Predictions of a model fitted to DFT for real and hypothetical materials (not calculations):

Ti16Si4SnSb [P-4m2] was studied in ML-DFT (LDA), where its predicted energy gap equals 0.00 eV.
tetragonal SrGd2Se4 [I-42d, No. 122] was studied in ML-r2SCAN and r2SCAN+rVV10, where its static relative permittivity equals 19.8.
orthorhombic B2Te5 [Pnnm, No. 58] was studied in ML-r2SCAN+rVV10, where its κ_L (avg., isotopically pure, 300 K, r2SCAN-BTE) equals 3.8 W/mK.
monoclinic CuCoF8 [C2/c, No. 15] was studied in ML-DFT (r2SCAN), where its bulk elastic modulus equals 27.2 GPa.
A neutral missing lanthanum atom (v_La) in monoclinic Bi3LaO6 [P2/c, No. 13] (μ_La at the La-rich limit) was studied in ML-r2SCAN+rVV10, where its defect formation enthalpy ΔH_f equals 11.94 eV.
Within ML-r2SCAN on a learned potential's paths, magnesium interstitial migration in monoclinic MgBeSe2 [Cm, No. 8] (ion charge: 2, path: the easiest) is found to have a migration energy of 0.51 eV.
orthorhombic Cs4ZnSnBi2Te2 [Pccm, No. 49] (temperature: 300) was studied in ML-DFT (r2SCAN), where its κ_L (avg., isotopically pure, 300 K, r2SCAN-BTE) equals 0.42 W/mK.
Within ML-HSE06 + SOC, the Al0.6875Ga0.3125As0.4375Sb0.5625–Al0.1875Ga0.8125As0.6875Sb0.3125 heterointerface, (001) orientation, at the in-plane lattice constant of GaSb (remark: this method failed a lab check) is found to have a valence-band edge of the first layer above that of the second layer of -0.22 eV.
Within ML-r2SCAN+rVV10, Al-terminated Nb2AlC(0001) covered by iridium(001) (remark: this method failed a lab check) is found to have a separation work of 5.58 J/m2.
Within ML-r2SCAN+rVV10, monoclinic CH3NH3VO2·H2O [P21, No. 4] is found to have a hole mass of 10.3 m₀.
orthorhombic SrBeCdSb2 [Amm2, No. 38] was studied in ML-HSE06 with spin-orbit coupling, where its predicted energy gap equals 0.35 eV.
orthorhombic GeVTe4 [Cmmm, No. 65] was studied in ML-r2SCAN+U, where its bulk elastic modulus equals 34.6 GPa.
Within ML-r2SCAN with HSE06 band edges, nickel on the gallium site (Ni_Ga) in monoclinic gallium oxide [C2/m, No. 12] (in the growth regime where the defect forms most readily) (remark: further charges may be stable) is found to have a defect formation energy at mid-gap of 0.99 eV.
orthorhombic La3WO7 [Cmcm, No. 63] was studied in ML-HSE06, on the structure from r2SCAN+U, where its ε_inf equals 4.53.
Within ML-r2SCAN+rVV10 with HSE06 band edges, Cmc21 Ag5SbS4(010) on Immm CsS(011) is found to have a valence-band edge of the film above that of the substrate of -1.07 eV.
the β-(Al0.75Ga0.25)2O3–β-(Al0.625Ga0.375)2O3 heterointerface, (001) orientation, at the in-plane lattice constant of β-Al1.25In0.25Ga0.5O3 was studied in an ML model of a dielectric-dependent hybrid + SOC (remark: this method failed a lab check), where its valence-band edge of the first layer above that of the second layer equals -0.09 eV.